Calculated results with some random noise added

[approximate HSE06] monoclinic Hf1 O4 Zr1 (space group Pc, #7), N(O)–N(O) pair, an ordered alloy (remark: N_O–N_O(+4) may not be converged): binding energy (positive if they attract) (N_O(+2) + N_O(+2) → N_O–N_O(+4)) = 3.01 eV